Output of a DFT surrogate for known or invented materials (not simulated directly):

crystal; symmetry; case; functional; result
Li6ThAu2Se6; P21/c; -; ML-HSE06; high-frequency dielectric constant 5.82
Mg31In2Ni7; I4/m; (310) surface; ML-r2SCAN; E_surf 0.89 J m-2